Formula  Symmetry  Case  Functional  Remark  Result
Lu₅Y₁₁O₂₄  P1  neutral missing yttrium atom, Y-rich limit  ML-r2SCAN  -  formation energy 13.7 eV
rhombohedral LaAlO₃(011̄2)/Ag₂SO₄(001) interface  -  -  ML-r2SCAN+rVV10 with HSE06 band edges  -  valence band offset ΔEv (positive if lower in Ag₂SO₄) 0.4 eV
Sc₈Ga₂Bi  C2/m  -  ML-r2SCAN  -  bulk modulus B0 65 GPa
AuIn₂(111)/ML WSSe (Se side down) contact  -  -  ML-r2SCAN+rVV10  -  work of separation without relaxation 0.4 J m⁻²
Sc(0001)/ML ZrS₃ contact  -  -  ML-r2SCAN+rVV10  -  work of separation without relaxation 6.3 J m⁻²
amorphous Si27Ge7Se66  -  -  ML-r2SCAN+rVV10  a learned potential made the glass  ΔEf -0.3 eV atom⁻¹
W5Si6  I4/mmm  (102) surface  ML-RPBE  -  H adsorption energy (RPBE) -0.5 eV
Sb4Ir2Te  R-3m  -  ML-r2SCAN+D4  -  bulk modulus B0 84 GPa
Mn₆FeZnN₂  P4/mmm  -  ML-r2SCAN  -  ħω_p 2.8 eV
Ti₄ZnSi₇(001)  I4̄m2  -  ML-r2SCAN  -  electron work function 4.2 eV
Rb₂Tl₃In₆Ga₄W₅F₄₀  P3m1  -  ML-r2SCAN+U  -  CBM effective mass 1.5 m_e
Fm-3m HfO2(110) on F-43m AlSb(110)  -  -  ML-r2SCAN+rVV10  this method failed a lab check  W_sep 1.1 J m⁻²
Co₂NbO₅(OH)  Pmn2₁  -  ML-r2SCAN, quasi-harmonic to first order  -  direction-averaged linear expansion coefficient αL(300 K) computed with the r2SCAN functional 6 ppm/°C
Fm-3m LaS(100) on I-4 ZnAl2Te4(100)  -  -  ML-r2SCAN+rVV10 with HSE06 band edges  this method failed a lab check  Ec − EF at the interface 0.9 eV
amorphous Ga13Ge11Sb6Se70  -  -  ML-r2SCAN+D3  a learned potential made the glass  estimated electronic band gap ignoring tail states 1.5 eV
molybdenum disulfide (MoS₂)  P6₃/mmc  rhenium on the molybdenum site  ML-r2SCAN+rVV10 with HSE06 band edges  further charges may be stable  trap level Et − Ev (0/-) 1.4 eV
amorphous Si₀.₂₆Se₀.₇₄  -  -  ML-r2SCAN+D3  a learned potential made the glass  formation energy E_f -0.3 eV atom⁻¹
Cs₃Ga₃Bi₂O₃F₁₂  P2  -  ML-r2SCAN  -  mh* 6 m_e
LaCuSe2  P-3  -  ML-HSE06  -  estimated band gap Eg 2.1 eV
amorphous Nb₀.₄₃Hf₀.₃₃Ta₀.₂₄O₂.₃₃₅  -  -  ML-r2SCAN  a learned potential made the glass  εs 19
zincblende aluminum nitride  -  neutral missing nitrogen atom, N-rich limit  ML-r2SCAN  -  formation energy 6.2 eV
LaRu₂/SiGe(110) stack  -  -  ML-r2SCAN with HSE06 band edges  this method failed a lab check  Ec − EF at the interface 0.7 eV
Mn2Pt2NiIrAl2  P-4m2  -  ML-r2SCAN  -  ħω_p 5.2 eV
TiGeTe4  Cmc21  -  ML-r2SCAN+D4  -  mean κ_lat at 300 K with no phonon–isotope scattering (r2SCAN phonon BTE) 3 W m-1 K-1
B₄MgY₂O₁₂  I4/m  -  ML-r2SCAN+U  without LO-TO splitting  highest-frequency Γ mode without LO–TO splitting 1402 cm-1
amorphous Si₀.₂₃Se₀.₇₇  -  -  ML-r2SCAN+D3  a learned potential made the glass  formation energy E_f -0.2 eV atom⁻¹
Sr₃ZrF₁₀  Cmcm  -  ML-r2SCAN  -  CBM effective mass 13 m_e
Ta₂CoIrGe₂  Pm  evaluated at temperature T = 300 K  ML-r2SCAN  -  phonon thermal conductivity of the isotopically pure crystal 21 W m-1 K-1
LaCuO₂  R3̄m  magnesium on the copper site  ML-HSE06  further charges may be stable  trap level Et − Ev (+/0) 2.7 eV
Y(0001)/ML BiOBr contact  -  -  ML-r2SCAN+rVV10 with HSE06 band edges  this method failed a lab check  Ec − EF at the interface -0.7 eV
amorphous Al63Si37 oxynitride with 23% N  -  -  ML-r2SCAN+rVV10  a learned potential made the glass  E 152 GPa
NbCo2Ga on Si(001)  -  -  ML-r2SCAN  -  interface energy 1.4 J m⁻²